Estimates, from a fitted model

ML-estimated formation enthalpy [eV atom⁻¹]:
Sc2GaCl9 | -2.09
Rb2NaLaCl6 | -2.44
PrH3 | -0.60
Ni0.97In0.03O | -1.26
Ho2NiO4 | -3.10
Zn2Si | -0.06
ZrCr | -0.04
Ge2WO6 | -1.93
SrIn | -0.50
AsK3S4 | -1.04
Ru3Te [Pnma] | -0.02
Tl3S2 | -0.32
Hg2O2S3I4 | -0.48
Br9Ho2Sc | -2.10
Sc2MnCCl6 | -1.86
Be3F16P2 | -3.12
Ag0.7Sb0.3 | 0.00
Sc2BIr3Rh | -0.84
W5Sb3 [P6_3/mcm] | 0.13
Ta3ClO7 [Pnma] | -2.90
AsCo2Ti | -0.59
Ti2Ag | -0.03
HoGaO3 | -3.14
NaSrO | -1.84